triclinic Cs$_{3}$Sr$_{7}$In$_{15}$As$_{9}$P$_{7}$ in P$\bar{1}$, #2
functional: ML-DFT (r2SCAN)
r²SCAN energy gap without spin-orbit interaction: 0.7 eV

orthorhombic Tl$_{3}$PS$_{3}$ in Pmn2$_{1}$, #31
functional: ML-DFT (r2SCAN)
r²SCAN energy gap without spin-orbit interaction: 1.5 eV

monoclinic Fe$_{3}$ScAlO$_{6}$ in P2$_{1}$/c, #14
functional: ML-DFT (r2SCAN)
r²SCAN energy gap without spin-orbit interaction: 1.2 eV

monoclinic Pb$_{2}$Ti$_{4}$O$_{9}$F$_{2}$ in C2/m, #12
functional: ML-DFT (r2SCAN)
r²SCAN energy gap without spin-orbit interaction: 2.8 eV

trigonal HgCd$_{2}$F$_{6}$ in P$\bar{3}$m1, #164
functional: ML-DFT (r2SCAN)
r²SCAN energy gap without spin-orbit interaction: 2.4 eV

tetragonal Sr$_{4}$CdSb$_{2}$TeP$_{2}$ in I$\bar{4}$2d, #122
functional: ML-DFT (r2SCAN)
r²SCAN energy gap without spin-orbit interaction: 0.9 eV

NaAgV2O4F4 in P2/c
functional: ML-DFT (r2SCAN)
r²SCAN energy gap without spin-orbit interaction: 1.8 eV

monoclinic CaSmAl$_{3}$O$_{7}$ in P2$_{1}$, #4
functional: ML-DFT (r2SCAN)
remark: 4f levels left out
r²SCAN energy gap without spin-orbit interaction: 5.0 eV

monoclinic Ba$_{2}$YCl$_{7}$ in P2$_{1}$/c, #14
functional: ML-DFT (r2SCAN)
r²SCAN energy gap without spin-orbit interaction: 5.2 eV

orthorhombic BaCaZnAsP in Cmc2$_{1}$, #36
functional: ML-DFT (r2SCAN)
r²SCAN energy gap without spin-orbit interaction: 0.8 eV

rhombohedral Rb$_{3}$MnZr$_{7}$At$_{20}$ in R$\bar{3}$c, #167
functional: ML-DFT (r2SCAN)
r²SCAN energy gap without spin-orbit interaction: 0.9 eV

monoclinic CaSr$_{5}$Br$_{12}$ in C2/m, #12
functional: ML-DFT (r2SCAN)
r²SCAN energy gap without spin-orbit interaction: 5.0 eV

orthorhombic Fr$_{2}$Be$_{3}$S$_{4}$ in Ibam, #72
functional: ML-DFT (r2SCAN)
r²SCAN energy gap without spin-orbit interaction: 3.6 eV

CaCdSe2 in R3
functional: ML-DFT (r2SCAN)
r²SCAN energy gap without spin-orbit interaction: 2.0 eV

orthorhombic Na$_{2}$AuCuS$_{2}$ in Ibam, #72
functional: ML-DFT (r2SCAN)
r²SCAN energy gap without spin-orbit interaction: 1.5 eV

monoclinic Mg$_{2}$As$_{2}$O$_{7}$ in C2/c, #15
functional: ML-DFT (r2SCAN)
r²SCAN energy gap without spin-orbit interaction: 4.2 eV